# Estimates from a network trained on simulations for known or invented materials (not simulated directly)

Task: estimate the ML-r²SCAN+SOC result for AgCd2GaO4 (space group Cm, monoclinic).
Answer: spin-splitting energy ΔE (VB) 18.17 meV

Q: What does ML-r²SCAN+SOC give for SbSAt (space group P3m1, trigonal)?
A: The spin-splitting energy ΔE (VB) is 91.06 meV.

Q: What does ML-r²SCAN+SOC give for Cs3Mg2AsO6 (space group P-3m1)?
A: The spin-splitting energy ΔE (VB) is 0.00 meV.

Q: What does ML-r²SCAN+SOC give for CaSr2Ti2O7 (space group P-31m, trigonal)?
A: The spin-splitting energy ΔE (VB) is 0.00 meV.

Task: estimate the ML-r²SCAN+SOC result for Fr2LiRh3F12 (space group R-3m, rhombohedral).
Answer: spin-splitting energy ΔE (VB) 0.00 meV

Q: What does ML-r²SCAN+SOC give for Ca3Sn2As4 (space group C2/c)?
A: The spin-splitting energy ΔE (VB) is 0.00 meV.

Q: What does ML-r²SCAN+SOC give for RbPbVS4 (space group P21/m, monoclinic)?
A: The spin-splitting energy ΔE (VB) is 0.00 meV.

Task: estimate the ML-r²SCAN+SOC result for Sr2NpO2N2 (space group C2/m, monoclinic).
Answer: spin-splitting energy ΔE (VB) 0.00 meV

Task: estimate the ML-r²SCAN+SOC result for Zn3UO6 (space group C2/c, monoclinic).
Answer: spin-splitting energy ΔE (VB) 0.00 meV

Task: estimate the ML-r²SCAN+SOC result for Pb2As3O6Br (space group Pnma, orthorhombic).
Answer: spin-splitting energy ΔE (VB) 0.00 meV

Q: What does ML-r²SCAN+SOC give for LaZn3P3 (space group P63/m, hexagonal)?
A: The spin-splitting energy ΔE (VB) is 0.00 meV.

Q: What does ML-r²SCAN+SOC give for BaGe2O2N2 (space group Pbcn, orthorhombic)?
A: The spin-splitting energy ΔE (VB) is 0.00 meV.

Task: estimate the ML-r²SCAN+SOC result for K3Na3Se2O7 (space group P2/c, monoclinic).
Answer: spin-splitting energy ΔE (VB) 0.00 meV

Q: What does ML-r²SCAN+SOC give for antimony thiophosphate (space group C2, monoclinic)?
A: The spin-splitting energy ΔE (VB) is 6.52 meV.

Q: What does ML-r²SCAN+SOC give for Te2WO7 (space group Pmn21, orthorhombic)?
A: The spin-splitting energy ΔE (VB) is 1.21 meV.

Task: estimate the ML-r²SCAN+SOC result for Tl2Pb3HfS6 (space group I-4, tetragonal).
Answer: spin-splitting energy ΔE (VB) 9.36 meV